Surrogate-model predictions

Calculations on the WSe2(0001)/La4Ti3O12(0001) interface with estimated r2SCAN+rVV10 yield an ideal work of separation (W_sep) of 0.49 J m⁻².
With estimated r2SCAN+rVV10, we obtain for the InN(10-10)/PdSe2(001) interface an ideal work of separation (W_sep) of 0.78 J m⁻².
Calculations on Na(110) on ZnWO4(010) with estimated r2SCAN+rVV10 (remark: this method failed a lab check: a work of adhesion's change between two substrates) yield a separation work of 0.95 J m⁻².
With estimated r2SCAN+rVV10, we obtain for the AlAs(111)A/trigonal Pr2O3(0001) interface an ideal work of separation (W_sep) of 1.77 J m⁻².
With estimated r2SCAN+rVV10, we obtain for Sb(0001) on Nb2C(01−11) (remark: this method has passed no lab check, and failed one on pairs that react) a separation work of 1.54 J m⁻².
With estimated r2SCAN+rVV10, we obtain for the Mo2N(100)/ZrPtGe(001) interface an ideal work of separation (W_sep) of 3.38 J m⁻².
With estimated r2SCAN+rVV10, we obtain for the BaF2(111)/BeSe(100) interface an ideal work of separation (W_sep) of 0.89 J m⁻².
Calculations on the Pd16S7(110)/CsBr(110) interface with estimated r2SCAN+rVV10 (remark: this method failed a lab check: work of separation) yield an ideal work of separation (W_sep) of 0.77 J m⁻².
With estimated r2SCAN+rVV10, we obtain for Im-3m Ra(110) on P42/mnm RuO2(110) an ideal work of separation (W_sep) of 2.87 J m⁻².
Calculations on Mg(0001) on LaAlO3(11−20) with estimated r2SCAN+rVV10 (remark: this method failed a lab check: a work of adhesion's change between two substrates) yield a separation work of 0.91 J m⁻².
With estimated r2SCAN+rVV10, we obtain for the PdTe2(0001)/Re(0001) interface an ideal work of separation (W_sep) of 2.3 J m⁻².
With estimated r2SCAN+rVV10, we obtain for Zn(0001) on Pt-terminated PtCoO2(0001) (remark: this method has passed no lab check, and failed one on pairs that react) a separation work of 3.96 J m⁻².
Calculations on the Ru(10-11)/Mo2C(010) interface with estimated r2SCAN+rVV10 yield an ideal work of separation (W_sep) of 5.12 J m⁻².
Calculations on the Ni2B(211)/tetragonal ZrO2(001) interface with estimated r2SCAN+rVV10 (remark: this method failed a lab check: work of separation) yield an ideal work of separation (W_sep) of 1.47 J m⁻².
With estimated r2SCAN+rVV10, we obtain for P63/mmc Li3As(0001) on Fm-3m Na2Te(111) an ideal work of separation (W_sep) of 0.44 J m⁻².
Calculations on the Ta2GaC(0001)/YbSi2(11-20) interface with estimated r2SCAN+rVV10 yield an ideal work of separation (W_sep) of 3.43 J m⁻².